Estimates, from a fitted model

# ML-estimated band gap [eV]; ML-estimated θ_D [K]; ML-estimated atomic volume Ω [Å³]; ML-estimated highest phonon frequency [THz]; ML-estimated polycrystalline bulk modulus [GPa]
TiIr0.92Rh0.08Sb: 1.83, 300, 18.79, 7.4, 156
Na8Ti3Cd3Se4O21: 3.83, 380, 13.40, 25, 61
CsV2I3O13: 2.27, 250, 16.18, 29, 29.9
Li7TaN4: 3.24, 590, 9.77, 25, 79
SrAg4(TmO3)2: 2.72, 260, 15.23, 19, 99
Cs2Ge0.97Sn0.03Se3: 2.24, 120, 37.6, 9.2, 14.1
Sr0.99Ba0.01Ti4O9: 3.21, 550, 11.55, 26, 149
Rb2SnBr3Cl1.8F1.2: 3.08, 140, 30.5, 13, 13.0
In2FeS3.8Se0.2: 1.39, 260, 22.2, 11, 55
InP0.28As0.72: 0.61, 260, 27.2, 9.1, 61
Lu0.9Pr0.1PO4: 8.42, 480, 11.82, 32, 160
CdGa2GeS6: 3.15, 270, 22.4, 13, 42.3
Dy4TiS4O4: 0.96, 330, 17.26, 18, 101
MnSe0.3S0.7: 2.91, 260, 21.4, 9.1, 55
EuCu3Fe4S12: 0.15, 330, 17.40, 12, 80
MgAl4Se7 (space group #7): 3.62, 260, 24.6, 13, 41.0
Tl2SCl6: 2.61, 150, 26.8, 12, 20.2
Sr2LaNbO6: 3.99, 400, 14.84, 22, 125
Na0.96Rb0.04YbS2: 2.70, 280, 22.1, 8.3, 53
KBTe3F5: 2.80, 160, 21.3, 26, 17.1
NaZrAgS3: 1.91, 240, 20.9, 10, 47.4
Ba2Eu2Ti1.4Cu2Si0.6O11: 2.27, 400, 12.70, 24, 125
Sr2CuSO6: 2.79, 370, 12.89, 34, 85
AgBiSiSe4: 1.25, 180, 25.3, 13, 37.0